Surrogate-model predictions

Task: estimate the ML-HSE06 result for N in place of one Si atom next to a Fe_i interstitial in silicon.
Answer: binding energy of the complex formed via N_Si(0) + Fe_i(+1) → N_Si–Fe_i(+1) 1.02 eV

Task: estimate the ML-predicted HSE06 result for a defect pair of a vanadium interstitial defect and a F interstitial defect in baddeleyite-type HfO2.
Answer: E_bind (energy released on pairing) for (F_i–vanadium_i) (q = -1) from F_i (q = -1) + vanadium_i (q = 0) 0.3 eV

Q: What does surrogate HSE06 give for a complex of one Li atom in place of a host Al atom and Li on the Al sublattice at nearest-neighbour separation in α-Al2O3?
A: The energy lowering upon pairing, Li_Al(+1) + Li_Al(+1) → Li_Al–Li_Al(+2) is 0.8 eV.

Task: estimate the estimated HSE06 result for the Cl_As substitutional defect and Cl occupying one As site on neighbouring sites in cubic AlAs.
Answer: complex binding energy, Cl_As(0) + Cl_As(+1) → Cl_As–Cl_As(+1) 0.78 eV

Task: estimate the surrogate r2SCAN result for S interstitial carrying total charge -2 in CaF2 (Fm-3m) (fluorite-type).
Answer: long-range migration barrier 1.15 eV

Q: What does surrogate HSE06 give for the first-neighbour pair formed by substitutional B on the Ga site and the Zr-on-Ga substitution in ZB GaAs?
A: The energy gain upon B_Ga(0) + Zr_Ga(+1) → B_Ga–Zr_Ga(+1) is 0.03 eV.

Q: What does surrogate HSE06 give for the vanadium interstitial neighboring a S-on-N substitution in wurtzite gallium mononitride (P63mc)?
A: The binding energy Eb for S_N⁺¹ + vanadium_i⁺² ⇌ (S_N–vanadium_i)⁺³ (positive means attraction) is -1.17 eV.

Q: What does estimated HSE06 give for Mo on the Sn site paired with a Li interstitial in rutile SnO2 (P42/mnm)?
A: The complex binding energy with E_F at the conduction band's bottom is 0.15 eV.

Q: What does ML-HSE06 give for a complex of P at a Si site and interstitial K in alpha-quartz SiO2 (P3221)?
A: The binding energy (positive if they attract) (P_Si(+1) + K_i(+1) → P_Si–K_i(+2)) is -1.16 eV.

Task: estimate the ML-estimated HSE06 result for a nearest-neighbor pair of a carbon interstitial and substitutional oxygen on the sulfur sublattice in bulk 2H-MoS2.
Answer: association energy for O_S(0) + C_i(+1) → O_S–C_i(+1) 0.86 eV

Q: What does ML-r2SCAN give for diffusing Hf interstitials with charge +2 in SiC (P63mc) (4H)?
A: The migration barrier is 2.1 eV.

Q: What does ML-HSE06 give for Te occupying one C site next to the Be_C substitutional defect in diamond (C) (remark: shallow levels aren't counted)?
A: The ε(0/-1) − E_V is 4.44 eV.

Q: What does surrogate r2SCAN give for Cd-site Mn with an adjacent Cd vacancy in charge state -2 in CdTe (zinc-blende)?
A: The migration barrier is 1.24 eV.

Q: What does estimated r2SCAN give for F on the P site paired with a P vacancy [+3] in zinc-blende GaP?
A: The kinetic barrier to long-range diffusion is 2.37 eV.

Task: estimate the ML-estimated HSE06 result for the 1NN complex of Nb substituting for Zr with a single Nb atom replacing Zr in monoclinic ZrO2.
Answer: binding energy for Nb_Zr(0) + Nb_Zr(0) → Nb_Zr–Nb_Zr(0) 0.12 eV

Task: estimate the surrogate HSE06 result for the Si_Ge-Sn_Ge pair in diamond-cubic Ge.
Answer: binding energy (positive if they attract) (between neutral defects) 0.01 eV

Q: What does ML-HSE06 give for Fe on the Al sublattice and the Zn-on-Al substitution on neighbouring sites in rhombohedral LaAlO3 (R-3c)?
A: The binding energy (positive if they attract) (Fe_Al(0) + Zn_Al(-1) → Fe_Al–Zn_Al(-1)) is 0.08 eV.

Q: What does surrogate HSE06 give for a single Hf atom replacing In as a nearest neighbour of the Ta_In substitutional defect in bixbyite In2O3?
A: The binding energy in the neutral charge state is -0.58 eV.

Task: estimate the surrogate HSE06 result for a complex of an In_Si substitution and La at a Si site in β-Si3N4.
Answer: complex binding energy with E_F at the conduction band's bottom -0.61 eV

Task: estimate the ML-predicted HSE06 result for a single N interstitial next to the F_O substitutional defect in rutile GeO2.
Answer: charge-conserving binding energy for F_O(+1) + N_i(0) → F_O–N_i(+1) 0.31 eV

Task: estimate the surrogate HSE06 result for interstitially diffusing Ge with charge +2 in BeO (wurtzite).
Answer: diffusion barrier 1.4 eV

Task: estimate the ML-estimated HSE06 result for an extra, interstitial Fe atom next to an extra, interstitial O atom in hexagonal La2O3 (P-3m1) (remark: shallow levels aren't counted).
Answer: +4/+3 level relative to the VBM 0.88 eV

Q: What does ML-estimated HSE06 give for the 1NN complex of the Ca_Ga substitutional defect with substitutional Zn on the Ga site in crystalline InGaZnO4, with Ga and Zn ordered in rows?
A: The binding energy with pair and constituents neutral is 0.31 eV.

Task: estimate the ML-HSE06 result for the nearest-neighbour configuration of an empty Sc lattice site and a single Be interstitial in bixbyite Sc2O3 (remark: shallow levels aren't counted).
Answer: transition level below conduction band (+1/-1) 4.57 eV

Q: What does surrogate HSE06 give for a complex of Ge on the Y site and substitutional Sn on the Y sublattice in cubic Y2O3 (Ia-3) (remark: shallow levels aren't counted)?
A: The +2/0 level, VBM-referenced is 3.46 eV.

Q: What does estimated HSE06 give for the Li-on-Al substitution adjacent to substitutional Ta on the Al site in wurtzite AlN?
A: The neutral binding energy is 7.42 eV.

Q: What does ML-predicted HSE06 give for Zr in place of one Ga atom paired with a Ni_i interstitial in β-Ga2O3?
A: The pair binding energy (Zr_Ga(+1) + Ni_i(0) → Zr_Ga–Ni_i(+1)) is 0.07 eV.

Task: estimate the ML-estimated r2SCAN result for Se migration by the interstitial mechanism in TiO2 (P42/mnm) (rutile, charge -2).
Answer: migration barrier 1.15 eV

Q: What does surrogate HSE06 give for Ba on B's site next to O on N's site in cubic BN?
A: The complex binding energy with E_F at the valence band's top is 1.01 eV.

Task: estimate the ML-estimated HSE06 result for a complex of interstitial Na and substitutional As on the B site at nearest-neighbour separation in cubic BAs (F-43m) (remark: shallow levels aren't counted).
Answer: CBM-referenced depth of ε(+2/+1) 1.29 eV

Q: What does ML-predicted HSE06 give for nitrogen substituting for selenium next to sodium at a tungsten site in 2H-WSe2 (remark: shallow levels aren't counted)?
A: The transition level above valence band (-1/-2) is 0.77 eV.

Q: What does surrogate r2SCAN give for substitutional C on the Ni sublattice diffusing with a Ni vacancy in Ni (fcc)?
A: The migration barrier is 1.23 eV.